A fitted model's guesses (not calculations)

* yttrium titanium chromium oxide (Y₂Ti₃Cr₄O₁₅) (P2₁/c): ML-DFT-r2SCAN electronic polarisability 37.1 Å³ per formula unit